According to ML-r2SCAN, LiNdTi2O6 (space group Pmc2_1) has an effective mass (holes) of 4.3 m₀.